Neural-network predictions for possibly hypothetical materials

ML-r2SCAN run on YCa₃O₃N (space group No. 121) finished: birefringence = 0.04
ML-HSE06 run on PbMnMgS₄ (space group No. 4) finished: birefringence = 0.26